Predictions of a model fitted to DFT for materials that may not exist.

With ML-PBEsol+SOC, we obtain for VCuGe (I4/mmm, tetragonal) a phonon-limited resistivity at 300 K of 31.8 μΩ cm.
Calculations on MoO3(100) [Pnma] grown on AuSn4(010) [Ccce] with ML-r2SCAN+rVV10 (remark: this method failed a lab check) yield a work of separation of 0.59 J/m².
Calculations on crystalline Mo3TaC4/a-Al2O3 with ML-r2SCAN (remark: a learned potential made the glass) yield a unrelaxed work of separation of 1.02 J/m².
Calculations on the Mo3Ga(100) [Pm-3n]/SrZrO3(100) [Pm-3m] contact with ML-r2SCAN+rVV10 with HSE06 band edges (remark: this method failed a lab check) yield an electron barrier of 1.52 eV.
With ML-HSE06+SOC, we obtain for the junction between InP and In0.6875Ga0.3125P0.875Sb0.125, (110) orientation, at the in-plane lattice constant of InP (remark: this method failed a lab check) a hole barrier from the first layer into the second of -0.32 eV.
Calculations on I-42m Cu2CdSiTe4(110) on I4/mmm KrF2(101) with ML-r2SCAN+rVV10 with HSE06 band edges yield a valence offset (film less substrate) of 2.90 eV.
Calculations on Sc3Pd4Al4 (Immm, orthorhombic) with ML-r2SCAN yield a predicted band gap of 0.00 eV.
Calculations on a (01-12) slab of Si3Cu2 (P-3m1, trigonal) with ML-r2SCAN yield a work function of 4.70 eV.
With ML-HSE06+SOC, we obtain for In0.5Al0.5As/Al0.375Ga0.625As0.625Sb0.375 on In0.875Al0.125As(001) (remark: this method failed a lab check) an electron barrier from the first layer into the second of 0.15 eV.
With ML-r2SCAN, we obtain for C4H2Cl2O3 (P-1) (remark: without LO-TO splitting) a highest zone-center phonon of 2971 cm⁻¹.
Calculations on Cs2TeO4 (I4/mmm) with ML-r2SCAN yield a shear modulus of 28.4 GPa.
Calculations on the junction between Al0.25Ga0.75Sb and Al0.125Ga0.875Sb, (110) orientation, at the in-plane lattice constant of InAs with ML-HSE06+SOC (remark: this method failed a lab check) yield an electron barrier from the first layer into the second of -0.10 eV.
Calculations on Lu6WO12 (R-3) with ML-r2SCAN yield a static dielectric constant of 23.5.
With an ML model of a dielectric-dependent hybrid+SOC, we obtain for the junction between BiAl0.75Sc0.25O3 and NaTaO3, (001) orientation, at the in-plane lattice constant of BiAlO3 (remark: this method failed a lab check) a hole barrier from the first layer into the second of 1.29 eV.
With ML-r2SCAN, we obtain for a (0001) slab of Li5Ir4H (P3112, trigonal) a work function of 2.95 eV.
Calculations on Fm-3m CdO(100) on Immm Rb2PtS2(011), fit 2 with ML-r2SCAN+rVV10 with HSE06 band edges yield a valence offset (film less substrate) of -0.89 eV.
Calculations on MoV on amorphous SiO2 with ML-r2SCAN (remark: a learned potential made the glass; this method failed a lab check) yield an effective work function of 3.98 eV.
With ML-r2SCAN+rVV10, we obtain for the (211) surface of LaZn (Pm-3m) a work function of 3.01 eV.
Calculations on a substitutional S impurity at the F site (S_F) in beta-AlF3 (in the growth environment that most promotes this defect) with ML-r2SCAN with HSE06 band edges (remark: further charges may be stable) yield a formation energy with Fermi level in mid gap of 2.52 eV.
With ML-r2SCAN, we obtain for Sr2AlSi (P21/m) a plasma frequency of 2.09 eV.
Calculations on a (001) slab of Li2Se (Pnma, orthorhombic) with ML-r2SCAN yield an ionization energy of 4.73 eV.
With ML-r2SCAN+rVV10 with HSE06 band edges, we obtain for Be vacancy in BeSbSe2 (Pnma) (in the growth that favours it most) (remark: further charges may be stable) a formation energy with Fermi level in mid gap of 0.39 eV.
With ML-r2SCAN, we obtain for GeTa7O19 (P2, monoclinic) a formation energy of -2.94 eV per atom.
With ML-r2SCAN, we obtain for amorphous aluminum silicon titanium oxide (Si/(Al+Si+Ti) = 0.23, Ti/(Al+Si+Ti) = 0.13) (remark: a learned potential made the glass) a formation energy of -3.07 eV/atom.
Calculations on interstitial H (H_i) in CaSe (P3221, trigonal) with an ML model of the study of a defect (r2SCAN+rVV10, against HSE06's band edges) (remark: further charges may be stable) yield a defect's formation energy in mid-gap, under the growth that favours it of 1.95 eV.
With ML-r2SCAN with hybrid band edges, we obtain for a-Hf0.8Sr0.2O1.54N0.17 deposited on 4H-SiC (remark: a learned potential made the glass; this method failed a lab check) an electron barrier of 0.61 eV.
Calculations on Mg7Al6AgRu3Rh (P2/m, monoclinic) with ML-r2SCAN (remark: without LO-TO splitting) yield a highest zone-center phonon of 399 cm⁻¹.
With ML-r2SCAN with HSE06 band edges, we obtain for ScNi on Si(111), with segregated Zn (remark: this method failed a lab check) an electron barrier of 0.31 eV.
With ML-r2SCAN, we obtain for LiMgPdSn (F-43m, cubic) a plasma frequency of 6.75 eV.
With ML-HSE06, we obtain for Sr2B12H12 (Fm-3, cubic) a predicted band gap of 6.12 eV.
With ML-r2SCAN+rVV10, we obtain for a TiN(110) contact to 1L-GeS a unrelaxed work of separation of 3.38 J/m².
Calculations on amorphous germanium niobium oxide (Nb/(Ge+Nb) = 0.35) with ML-r2SCAN+rVV10 (remark: a learned potential made the glass) yield a formation energy of -2.14 eV/atom.